Task: estimate the ML-DFT-r2SCAN result for Y3Sc3AgCuPt [P-6].
Answer: ωp 2.4 eV

Q: What does ML-DFT-r2SCAN give for tetragonal BaIn6Sn2 [P4/mmm, No. 123]?
A: The bulk modulus B0 is 38 GPa.